Machine-learning estimates, not calculations

PdCoO2(01-15)/trivanadium silicide (110) junction | estimated r2SCAN+rVV10 | work per unit area to separate the interface into two free surfaces: 5 J m-2
scandium dodecaboride (111)/MgAu(111) junction | estimated r2SCAN+rVV10 | work per unit area to separate the interface into two free surfaces: 2.8 J m-2